Q: What does ML-r2SCAN+rVV10 give for 1L BiOBr contacted by VS₂?
A: The unrelaxed separation energy per unit area is 0.25 J/m^2.

Q: What does ML-r²SCAN give for K₂S₆Sc₂Zr [C2/m]?
A: The CBM effective mass is 0.90 m_0.

Q: What does ML-HSE give for Br₄HK₅ [I4/mmm]?
A: The predicted bandgap energy is 4.59 eV.

Task: estimate the ML-r2SCAN+rVV10 result for Pnma PdSi(011) on I41/amd Sn(101) (remark: this method failed a lab check).
Answer: W_sep 1.62 J/m^2

Task: estimate the ML-r2SCAN+U+rVV10 result for Br₁₂Mn₅V [C2/m].
Answer: CBM effective mass 2.27 m_0

Q: What does ML-r²SCAN give for Sb₃Sr₅ [I4/mmm]?
A: The resistivity ρ at 300 K is 122 uOhm cm.

Q: What does ML-r²SCAN give for Ag₂C₂Cr [Immm]?
A: The predicted bandgap energy is 0.00 eV.

Q: What does ML-HSEsol give for Cu₈LaMn₈Na₇Te₁₆ [P4̄m2]?
A: The enthalpy of formation is -0.70 eV atom⁻¹.

Task: estimate the ML-r²SCAN result for amorphous Hf84Nb11Si5 oxide (remark: a learned potential made the glass).
Answer: static relative permittivity 18.7

Task: estimate the ML-r2SCAN with HSE06 band edges result for VIr₃ deposited on ZnS(110) (remark: this method failed a lab check).
Answer: n-type SBH 1.34 eV

Task: estimate the ML-r²SCAN result for the Sn₃Cu–amorphous ZrO₂ interface (remark: a learned potential made the glass; this method failed a lab check).
Answer: gate electrode EWF 4.27 eV

Task: estimate the ML model of a dielectric-dependent hybrid + spin-orbit coupling result for the PbTiO₃/Ca₀.₅Pb₀.₅HfO₃ interface on a (001) SrZrO₃ substrate (remark: this method failed a lab check).
Answer: barrier height for electrons going from PbTiO₃ to Ca₀.₅Pb₀.₅HfO₃ 2.07 eV

Task: estimate the ML-r2SCAN+U result for Li₂O₄ZnZr [Pmn2₁].
Answer: shear modulus of elasticity 37.4 GPa

Q: What does ML-DD-RSH-CAM give for a V_S center in sulfur (S) [P3₂21] (remark: further charges may be stable)?
A: The trap level Et − Ev (0/-) is 2.43 eV.

Task: estimate the ML-r²SCAN result for potassium dimolybdate (K₂Mo₂O₇) [Cmce].
Answer: shear modulus of elasticity 15.7 GPa

Task: estimate the ML-HSE result for S on P's site in NaGaSnP2 [R3m] (remark: further charges may be stable).
Answer: trap level Et − Ev (+/0) 1.08 eV

Q: What does ML-r2SCAN+rVV10 give for Br₆Mg₄O [P6₃mc]?
A: The enthalpy of formation is -1.91 eV atom⁻¹.

Task: estimate the ML-r2SCAN+rVV10 with HSE06 band edges result for Fm-3m PbF2(110) on F-43m BN(110).
Answer: barrier height for holes going from PbF₂ to BN -1.33 eV

Q: What does ML-r2SCAN+rVV10 with HSE06 band edges give for Fm-3m Pt(111) on Fm-3m GeTe(100) (remark: this method failed a lab check)?
A: The n-type SBH is 0.40 eV.

Task: estimate the ML-r²SCAN result for Ag₂Ni₃O₈Sb(110) [P4₃32].
Answer: surface energy γ 1.10 J/m^2

Task: estimate the ML-r2SCAN+rVV10 with HSE06 band edges result for Fm-3m Pd(100) on P63/m Ba4Ta2O9(0001) (remark: this method failed a lab check).
Answer: n-type SBH 4.17 eV

Q: What does ML-GGA-PBEsol give for GaMn₂Ni₃ [Cmmm]?
A: The shear modulus of elasticity is 82 GPa.

Task: estimate the ML-r²SCAN result for B₄Hg₆Mo₃O₂₄Se₃ [Pc].
Answer: hole effective mass 4.1 m_0

Task: estimate the ML-r2SCAN+rVV10 result for Sr(111) deposited on MoSi₂(110) (molybdenum disilicide type) (remark: this method failed a lab check).
Answer: W_sep 1.84 J/m^2

Task: estimate the ML-r2SCAN+rVV10 result for 1L SnSe₂ contacted by Y(101̄0).
Answer: unrelaxed separation energy per unit area 7.53 J/m^2

Task: estimate the ML-r2SCAN+rVV10 result for tetragonal Ca₄Sb₂O(001) covered by rutile RuO₂(101), fit 2 (remark: this method failed a lab check).
Answer: W_sep 1.38 J/m^2

Q: What does ML-r²SCAN give for the MgIr–amorphous HfO₂ interface (remark: a learned potential made the glass; this method failed a lab check)?
A: The gate electrode EWF is 3.55 eV.

Task: estimate the ML-HSE result for a (110)-oriented surface of ferroelectric KDP (potassium dihydrogen phosphate) (from the bulk band edges).
Answer: ionisation energy 7.99 eV

Q: What does ML-r²SCAN give for NiSc6N4 [I4/mmm]?
A: The shear modulus of elasticity is 104 GPa.

Task: estimate the ML-r2SCAN+rVV10 result for AuTe₆V₂(501̄) [C2/m].
Answer: surface energy γ 0.33 J/m^2

Task: estimate the ML-r²SCAN result for Ti8PdSi2Sb4 [I-42m].
Answer: predicted bandgap energy 0.00 eV

Q: What does ML-r2SCAN+rVV10 give for (ZnO)₀.₆₄(WO₃)₀.₃₆ glass (remark: a learned potential made the glass)?
A: The density is 5.98 g/cm^3.